## non-crystalline As51Te49 (at.%)
ML-r²SCAN+D3 results
remark: a learned potential made the glass
energy of formation per atom: 0.12 eV atom⁻¹